# Surrogate-model predictions for real and hypothetical materials (not first-principles results)

When the (120) face of ZnSiO3 (zinc metasilicate) (No. 62) is calculated with ML-r2SCAN, the ionization potential is 7.08 eV.

When the (10-10) face of O8 Sc3 Si1 V1 (No. 143) is calculated with ML-r2SCAN, the ionization potential is 3.97 eV.

We ran ML-r2SCAN on the (1-10) surface of Ca2PbZrO6 (P-1) and found that its ionization potential is 5.55 eV.

When the (1-13) face of C20H16N4O4 (No. 2) is calculated with ML-r²SCAN+rVV10, the ionization potential is 5.59 eV.

When the (11-3) face of Ag2 Gd1 S7 Sc1 Tl2 U1 (No. 12) is calculated with ML-r2SCAN, the ionization potential is 4.61 eV.

We ran ML-r2SCAN on the (201) face of Mo2 O7 Sn1 (No. 205) and found that its ionization potential is 7.08 eV.

When the (10-10) face of Ba1 Be1 O4 Si1 (No. 173) is calculated with ML-r2SCAN, the ionization potential is 4.90 eV.

When the (010) face of Ge3 Mg3 Pd4 Pt2 S12 (No. 2) is calculated with ML-r2SCAN, the ionization potential is 5.50 eV.

When the (010) face of B1 Cu1 S1 Te1 (No. 9) is calculated with ML-r²SCAN+rVV10, the ionization potential is 5.09 eV.

We ran ML-r2SCAN on the (311) face of Co1 F5 In1 (No. 15) and found that its ionization potential is 6.30 eV.

When the (114) face of Mg1 P2 Te1 (No. 122) is calculated with ML-r²SCAN+rVV10, the ionization potential is 5.09 eV.

We ran ML-r2SCAN on the (0001) face of SnSe2 (tin(IV) selenide) (No. 164) and found that its ionization potential is 6.34 eV.